A fitted model's guesses for real and hypothetical materials

CuSbTe2 (space group R3m); ML-r2SCAN meta-GGA (remark: without LO-TO splitting); highest zone-center phonon: 174 cm⁻¹
MnBe3 (space group P63/mmc); ML-r2SCAN meta-GGA; predicted band gap: 0.00 eV
cubic FeSi(110)/tetragonal PbTiO3(100) junction; ML-r²SCAN+rVV10 (remark: this method failed a lab check); work of separation: 1.47 J/m²
SrCu2Si2 (space group I4/mmm), paired Cu-on-Si and Si-on-Cu antisites, charge: 0; ML-r2SCAN meta-GGA; energy to exchange two nearby atoms: 0.93 eV
amorphous Se77La23 oxynitride with 20% N; ML-r2SCAN meta-GGA (remark: a learned potential made the glass); predicted gap with tail states: 2.59 eV
In0.375Ga0.625As/In0.875Al0.0625Ga0.0625As on InP(001); ML-HSE06+SOC (remark: this method failed a lab check); hole barrier from the first layer into the second: -0.03 eV
Bi2MgO4 (space group P42/mbc); ML-r2SCAN meta-GGA; static dielectric constant: 12.2
K-terminated KMgF3(001) covered by Pt3Sn(111); ML-r²SCAN+rVV10 with HSE06 band edges; electron barrier: 5.56 eV
chalcopyrite MgSnSb2, Al substituting for Sn; ML-r²SCAN+rVV10 with HSE06 band edges (remark: further charges may be stable); transition level above valence band (0/-1): 0.01 eV
HoFe6Sb6 (space group Immm), (010) surface; ML-r2SCAN meta-GGA; surface energy: 0.70 J/m²
Ba3SrGeN4 (space group Pnna); ML-r2SCAN meta-GGA; electronic permittivity: 6.21
ordered Ga0.5Al0.5P (space group R3m), Mn substituting for Ga; ML-HSE06 hybrid DFT (remark: further charges may be stable); transition level above valence band (0/-1): 0.45 eV
SrICl (space group Pnma), (121) surface; ML-r²SCAN+rVV10; ionization energy: 6.47 eV
ScAs on AlAs(110); ML-r2SCAN meta-GGA; interface energy: 0.96 J/m²
TcCo2Zn (space group I4/mmm); ML-r²SCAN, quasi-harmonic to first order; mean linear thermal expansion at 300 K by r2SCAN: 10.8 10⁻⁶/K
RbMgFe2Cl8 (space group C2/m); ML-HSE06 hybrid DFT; predicted band gap: 0.00 eV